Estimates for ideal, clean interfaces

estimated r2SCAN+rVV10 predicts that Y3TaO7(110) [C222_1] covered by CaO2H2(0001) [P-3m1] has a work of separation of 0.9 J/m². estimated r2SCAN+rVV10 gives NiSi2(111) [Fm-3m] covered by Hf5Ge3(10-10) [P6_3/mcm] a work of separation of 3.5 J/m². estimated r2SCAN+rVV10 gives WSi2(101) [I4/mmm] covered by Y3Ge5(001) [Fdd2] a work of separation of 2.2 J/m². estimated r2SCAN+rVV10 predicts that a V(110)/Li2CO3(001) stack (remark: this method failed a lab check: a work of adhesion's change between two substrates) has a work of separation of 1.2 J/m². estimated r2SCAN+rVV10 gives LaSF(001) [P4/nmm] covered by PrOCl(001) [P4/nmm] a work of separation of 0.9 J/m². estimated r2SCAN+rVV10 predicts that Lu2Ti2O7(100) [Fd-3m] covered by Pd(100) [Fm-3m] (remark: this method failed a lab check: work of separation) has a work of separation of 1.1 J/m². estimated r2SCAN+rVV10 predicts that YSi2(001) [I4_1/amd] covered by Ni(100) [Fm-3m] has a work of separation of 4.2 J/m². estimated r2SCAN+rVV10 gives GdScO3(001) [Pnma] covered by Sm2O2Se(01-11) [P-3m1] a work of separation of 1.2 J/m². estimated r2SCAN+rVV10 gives SnS2(0001) [P-3m1] covered by In(001) [I4/mmm] (remark: this method failed a lab check: work of separation) a work of separation of 0.4 J/m². estimated r2SCAN+rVV10 predicts that Pm-3m ScAl3(110) on Pbcm TlF(100) (remark: this method failed a lab check: work of separation) has a work of separation of 0.7 J/m². estimated r2SCAN+rVV10 predicts that Pd(111) [Fm-3m] covered by Ta2Si(112) [I4/mcm] has a work of separation of 4.7 J/m². estimated r2SCAN+rVV10 predicts that I4/m Ga2Te5(121) on F-43m ZnS(110) has a work of separation of 0.5 J/m². estimated r2SCAN+rVV10 gives CrO2(110) [P4_2/mnm] covered by Li(110) [Im-3m] a work of separation of 3.4 J/m². estimated r2SCAN+rVV10 predicts that Cmcm InBr(010) on Pna21 BeSiN2(100) has a work of separation of 1.1 J/m². estimated r2SCAN+rVV10 predicts that Ti2C(100) [Fd-3m] covered by Gd2BiO2(001) [I4/mmm] has a work of separation of 2.4 J/m². estimated r2SCAN+rVV10 predicts that RbNdSe2(10-14) [R-3m] covered by Hf3AlN(001) [Cmcm] (remark: this method failed a lab check: work of separation) has a work of separation of 1.2 J/m². estimated r2SCAN+rVV10 predicts that OsSi(110) [P2_13] covered by Ca3SnO(110) [Pm-3m] has a work of separation of 2.1 J/m². estimated r2SCAN+rVV10 predicts that Fe(110) on Al2SiO5(101) (andalusite structure) (remark: this method failed a lab check: a work of adhesion's change between two substrates) has a work of separation of 1.2 J/m². estimated r2SCAN+rVV10 gives Fd-3m YPt2(110) on P-4m2 Ga2AsP(112) [zincblende (110)] (remark: this method failed a lab check: work of separation) a work of separation of 1.8 J/m². estimated r2SCAN+rVV10 gives InP(100) [F-43m] covered by ThSe(100) [Fm-3m] (remark: this method failed a lab check: work of separation) a work of separation of 1.4 J/m². estimated r2SCAN+rVV10 predicts that Pnma Co2Si(001) on R-3m LiCoO2(0001) (remark: this method failed a lab check: work of separation) has a work of separation of 0.9 J/m². estimated r2SCAN+rVV10 predicts that Pm-3m BaZrO3(110) on R-3c InF3(01-12) has a work of separation of 2.1 J/m². estimated r2SCAN+rVV10 predicts that a Ti(0001)/C49-type TiSi2(001) stack (remark: this method has passed no lab check, and failed one on pairs that react) has a work of separation of 4.1 J/m². estimated r2SCAN+rVV10 gives TiIr3(110) [Pm-3m] covered by CrB4(001) [Pnnm] a work of separation of 4.6 J/m². estimated r2SCAN+rVV10 predicts that a Re(0001)/TiSi(210) stack (remark: this method has passed no lab check, and failed one on pairs that react) has a work of separation of 4.2 J/m². estimated r2SCAN+rVV10 predicts that ZnCN2(110) [I-42d] covered by Co2MnSi(110) [Fm-3m] (remark: this method failed a lab check: work of separation) has a work of separation of 0.9 J/m². estimated r2SCAN+rVV10 predicts that I41/amd Sn(100) on Im-3 IrAs3(110) (remark: this method failed a lab check: work of separation) has a work of separation of 1.6 J/m². estimated r2SCAN+rVV10 gives CaCN2(01-12) [R-3m] covered by DyH2(110) [Fm-3m] (remark: this method failed a lab check: work of separation) a work of separation of 0.9 J/m². estimated r2SCAN+rVV10 predicts that Pt(110) [Fm-3m] covered by Fe3Al(100) [Fm-3m] has a work of separation of 5.5 J/m². estimated r2SCAN+rVV10 predicts that Pm-3m Ni3Ge(110) on P-3m1 ZrTe2(0001) has a work of separation of 1.8 J/m². estimated r2SCAN+rVV10 gives Hf(10-10) [P6_3/mmc] covered by Sb(01-15) [R-3m] a work of separation of 2.5 J/m². estimated r2SCAN+rVV10 gives Ca(001) on ReO3(110) (rhenium trioxide structure) (remark: this method has passed no lab check, and failed one on pairs that react) a work of separation of 2.7 J/m².